Neural-network predictions for known or invented materials (not first-principles results):

Crystal & Space group & Theory & Hole mass [m_e] \\
\hline
MgCd4Te5 & I-4 & ML-r2SCAN+rVV10 & 0.70 \\
K$_{2}$Sr(F$_{2}$As$_{2}$O$_{7}$)$_{2}$·2H$_{2}$O & P$\bar{1}$ & ML-r2SCAN meta-GGA & 28.9 \\
BaZrNb$_{2}$O$_{8}$ & P$\bar{3}$m1 & ML-r2SCAN meta-GGA & 2.61 \\
Cs$_{2}$NaRhH$_{6}$ & P$\bar{3}$m1 & ML-r2SCAN meta-GGA & 33 \\
CuBaO$_{2}$ & I4cm & ML-r2SCAN meta-GGA & 1.09 \\
Pa$_{2}$I$_{5}$Br$_{5}$ & P$\bar{1}$ & ML-r2SCAN+rVV10 & 3.21 \\
Cs4U2TaI16Br2 & C2/m & ML-r2SCAN+rVV10 & 6.5 \\
ZnCrSbO$_{5}$ & P$\bar{1}$ & ML-r2SCAN+U & 7.5 \\
Na3YPu2Se6 & C2/m & ML-r2SCAN+rVV10 & 3.6 \\
CaMnSiO$_{4}$ & Cmcm & ML-r2SCAN+U & 4.6 \\
Rb$_{2}$Sc$_{2}$AlH$_{4}$F$_{15}$ & Cmc2$_{1}$ & ML-r2SCAN meta-GGA & 26.0 \\
Ac2ZrN3H & P-1 & ML-r2SCAN meta-GGA & 1.02 \\